Learned estimates of DFT results for materials that may not exist:

Task: estimate the ML-HSE06 + SOC result for the Hg0.125Mg0.875S0.5625Te0.4375/GaSb heterojunction grown on GaSb(110) (remark: this method failed a lab check).
Answer: conduction band discontinuity ΔEc (positive if higher in GaSb) 0.0 eV

Task: estimate the ML-r²SCAN result for indium phosphate (I41/a).
Answer: effective mass of electrons 0.4 m₀

Task: estimate the ML-r²SCAN result for a Pt4Zr2HfSb4(101) slab (I-42m).
Answer: adsorption energy E_ads of O at the r2SCAN level -1.3 eV

Task: estimate the ML-r²SCAN+rVV10 result for Si4H14B5NO11 (P-1).
Answer: effective mass of electrons 1.2 m₀

Task: estimate the ML-r²SCAN result for a SnRe2Mg2B2(601) slab (Cm).
Answer: E_vac − EF 4.2 eV

Q: What does ML-r²SCAN give for 43Al2O3·13.3Ta2O5·25TiO2·18.8SiO2 glass (remark: a learned potential made the glass)?
A: The static dielectric constant ε0 is 11.

Task: estimate the ML-r²SCAN+rVV10 result for an InZnYS3(130) slab (Cmcm).
Answer: surface energy per unit area 0.5 J m⁻²

Task: estimate the ML-r²SCAN+U+rVV10 result for W7SbP16O56 (P-1).
Answer: effective mass of electrons 14 m₀

Q: What does ML-r²SCAN+rVV10 give for Al31Ti25Sb17Te27 glass (remark: a learned potential made the glass)?
A: The elastic modulus is 57 GPa.

Task: estimate the ML-r²SCAN+rVV10 with HSE06 band edges result for NiAl (110) on LiTaO3 (11−20) (lithium niobate type).
Answer: n-type Schottky barrier 1.1 eV

Task: estimate the ML-HSE result for Ca2NpO5 (C2/c).
Answer: estimated band-gap energy 4.1 eV

Task: estimate the ML-HSE result for Cu2CdSnS2O2 (C2).
Answer: estimated band-gap energy 0.8 eV

Task: estimate the ML-r²SCAN+rVV10 with HSE06 band edges result for N on S's site in Ba3TiS5 (I4/mcm) (in the growth that favours it most) (remark: further charges may be stable).
Answer: ΔHf (EF = E_VBM + Eg/2) 2.1 eV

Q: What does ML-HSE06 + SOC give for In0.0625Ga0.9375As0.75P0.25/In0.4375Ga0.5625As0.9375P0.0625 on InP(001) (remark: this method failed a lab check)?
A: The valence band discontinuity ΔEv (positive if higher in In0.0625Ga0.9375As0.75P0.25) is 0.1 eV.

Q: What does ML-r²SCAN+rVV10 give for BiOBr (001) [P4/nmm] grown on In6S7 (100) [P21/m] (remark: this method failed a lab check)?
A: The work per unit area to separate the interface into two free surfaces is 0.2 J m⁻².

Task: estimate the ML-r²SCAN+rVV10 result for AuEuP (P3).
Answer: G-modulus 37 GPa